compound, method, remark, electron injection barrier [eV]
monolayer ZrSe2 on Tl(10-10), ML-r²SCAN+rVV10 with HSE06 band edges, this method failed a lab check, 0.21
ML zirconium triselenide/silver(110), ML-r²SCAN+rVV10 with HSE06 band edges, this method failed a lab check, 0.32
ML MoSSe (Se side down)/rhodium ditelluride, ML-r²SCAN+rVV10 with HSE06 band edges, this method failed a lab check, 1.19
ML platinum ditelluride/vanadium disulfide, ML-r²SCAN+rVV10 with HSE06 band edges, this method failed a lab check, 0.91
ML MoSSe (S side down)/niobium diselenide, ML-r²SCAN+rVV10 with HSE06 band edges, this method failed a lab check, 1.18
ML molybdenum disulfide/platinum ditelluride, ML-r²SCAN+rVV10 with HSE06 band edges, this method failed a lab check, 0.35
ML palladium diselenide/tantalum carbide (100), ML-r²SCAN+rVV10 with HSE06 band edges, this method failed a lab check, 0.77
ML h-BN/zirconium silicon sulfide, ML-r²SCAN+rVV10 with HSE06 band edges, this method failed a lab check, 3.70